Wherever a method is named below, the value is a machine-learned estimate of what it would give, not a calculation or measurement. Some random noise has been added.

Surrogate r2SCAN+rVV10 impurity-modified work of separation for an overlayer of Ta(110) on Ta2O5(100) (B-type pentoxide structure) with 1.2e15 Zr atoms per square centimetre at the buried interface (remark: this method failed a lab check: a work of adhesion's change between two substrates): 2.8 J/m2.
Note on substitutional Sb at the interface of WNi4 (relaxed from COD 1523560) on Si(111) (remark: an idealized interface): dopant segregation energy (best interface site relative to the semiconductor interior, negative if the interface is preferred) with surrogate r2SCAN is -1.05 eV.
With the surrogate HSE06 functional, the pairing energy (isolated neutral defects minus neutral pair, positive if bound) for wurtzite GaN containing an interstitial Ti atom and a single vanadium atom replacing Ga as nearest neighbours works out to 1.18 eV.
In this work, the binding energy (separated minus paired, all defects neutral) for the first-neighbour pair formed by an empty Sn lattice site and a single Ta interstitial in litharge-type SnO at the surrogate HSE06 level is 2.27 eV.
